Surrogate-model predictions

AuCu3-type TmIn₃(110) on top of orthorhombic ZrGe₂(001) by ML-predicted r2SCAN+rVV10 => ideal work of separation 1.71 J/m^2
Fm-3m PrH2(110) on P4/mbm Hf3Ge2(100) by ML-predicted r2SCAN+rVV10 => ideal work of separation 1.83 J/m^2